A fitted model's guesses

We ran an ML model of a dielectric-dependent hybrid with spin–orbit coupling on the Pb0.5Ca0.5SnO3/PbTiO3 heterojunction on a (001) BiScO3 substrate (remark: this method failed a lab check) and found that its electron barrier from Ca0.5Pb0.5SnO3 into PbTiO3 is -0.60 eV.
We ran ML-r²SCAN with HSE06 band edges on Nb3Os/AlN(000-1) (remark: this method failed a lab check) and found that its φ_Bn is 2.15 eV.
We ran ML-DFT (r2SCAN) on AuPt intermetallic in #62 and found that its mean linear CTE at 300 K is 12.6 ppm/K.
We ran ML-r²SCAN on a learned potential's paths on diffusion of interstitial Mn in manganese cerium antimonide Mn2CeSb in #194 (path: the easiest) and found that its migration barrier is 0.62 eV.
When the calcium molybdenum oxide Ca3MoO6 in #148 is calculated with ML-hybrid DFT (HSE06), the static dielectric constant ε_0 is 15.0.
We ran ML-hybrid DFT (HSE06) on the point defect O(N) in scandium aluminum nitride ScAl3N4 in #8 (remark: further charges may be stable) and found that its charge-state transition level (0/−1) referenced to the VBM is 4.66 eV.
When NdZnTl intermetallic in #194 is calculated with ML-DFT (r2SCAN), the plasma frequency is 3.18 eV.
We ran ML-r²SCAN with HSE06 band edges on LaSi/GaAs(001) (remark: this method failed a lab check) and found that its φ_Bn is 0.32 eV.
When Bi4GeS7 in #36 is calculated with ML-r²SCAN+rVV10, the G is 18.5 GPa.
We ran ML-DFT (r2SCAN) on MgMo2O5(SeO3)2 in Cmc21 and found that its static dielectric constant ε_0 is 11.8.
When the neutral point defect V(In) in In3Pt3Ni2Zr5As2 in #5 (In-rich) is calculated with ML-DFT (r2SCAN), the defect formation enthalpy ΔH_f is 3.04 eV.
When the β-Al0.75In0.5Ga0.75O3/β-In0.25Al0.75GaO3 heterojunction on a (001) β-Al0.75In0.25GaO3 substrate is calculated with an ML model of a dielectric-dependent hybrid with spin–orbit coupling (remark: this method failed a lab check), the electron barrier from β-Al0.75In0.5Ga0.75O3 into β-Al0.75In0.25GaO3 is 0.40 eV.
We ran ML-DFT (r2SCAN) on the lanthanum aluminum rhodium fluoride La7Al3Rh7F53 in #148 and found that its ΔE_f is -3.15 eV/atom.
We ran ML-r²SCAN+rVV10 with HSE06 band edges on rutile-structured MgF2(101) covered by Cu3Au(111) and found that its φ_Bn is 3.47 eV.
When the neutral point defect V(Se) in mercury zinc selenide HgZnSe2 in #31 (Se-rich) is calculated with ML-r²SCAN+rVV10, the defect formation enthalpy ΔH_f is 1.57 eV.
When the point defect Al(Si) in Nd4K5Si4O16F in #82 (in the growth that favours it most) is calculated with ML-r²SCAN with HSE06 band edges (remark: further charges may be stable), the defect formation enthalpy with the Fermi energy at midgap is -0.12 eV.
We ran ML-r²SCAN+rVV10 on the potassium lithium thorium selenide K2Li6ThSe6 in #148 and found that its bulk modulus is 32.5 GPa.
When amorphous Al43Lu21Si19Co17 oxynitride with 37% N is calculated with ML-r²SCAN+rVV10 (remark: a learned potential made the glass), the E is 144 GPa.
We ran an ML model of a dielectric-dependent hybrid with spin–orbit coupling on the KNbO3/BiInO3 heterojunction on a (001) PrScO3 substrate (remark: this method failed a lab check) and found that its hole barrier from KNbO3 into BiInO3 is -0.55 eV.
When a hexagonal YGa2(10-11)/tetragonal SnO2(100) stack, fit 2 is calculated with ML-r²SCAN+rVV10 with HSE06 band edges (remark: this method failed a lab check), the φ_Bn is -0.52 eV.
When the cesium potassium barium oxide Cs4K2Ba6O9 in #11 is calculated with ML-r²SCAN+rVV10, the average electron effective mass is 0.59 m₀.
We ran ML-r²SCAN+rVV10 on a film of tetragonal TaTe4(100) on tetragonal ZnF2(110) (remark: this method failed a lab check) and found that its ideal work of separation is 0.32 J m-2.
We ran ML-r²SCAN+rVV10 on the (100) Cd2Se3S surface in #7 and found that its ionization potential (IP) is 5.24 eV.
We ran ML-DFT (r2SCAN) on a (11-22) slab of La14ScTl6In6 intermetallic in #162 and found that its surface energy per unit area is 0.87 J m-2.
We ran ML-DFT (r2SCAN) on Co as a dilute alloying solute in face-centered cubic Rh and found that its heat of solution ΔH_sol from the pure element is 0.16 eV.
When Al2SiO4 in #40 is calculated with ML-hybrid DFT (HSE06), the electronic contribution to the dielectric constant is 2.69.
When Y3MgGa2Ru3 intermetallic in #187 is calculated with ML-DFT (r2SCAN), the room-temperature resistivity is 70 μΩ-cm.
We ran ML-DFT (r2SCAN) on Ti3ZnGa2 intermetallic in #123 and found that its bulk modulus is 123 GPa.
When the neutral point defect V(P) in barium beryllium cadmium phosphide Ba4BeCdP4 in #4 (P-rich) is calculated with ML-r²SCAN+rVV10, the defect formation enthalpy ΔH_f is 2.70 eV.
We ran ML-r²SCAN with HSE06 band edges on the point defect Mg(Al) in CaAlO4B in #37 (in the growth that favours it most) (remark: further charges may be stable) and found that its defect formation enthalpy with the Fermi energy at midgap is 1.28 eV.
We ran ML-r²SCAN+U on Sc2GaPO6 in R3 (remark: without LO-TO splitting) and found that its top zone-centre optical mode is 832 1/cm.
When the lanthanum molybdenum oxide La3MoO6 in #148 is calculated with ML-r²SCAN+U, the average electron effective mass is 1.73 m₀.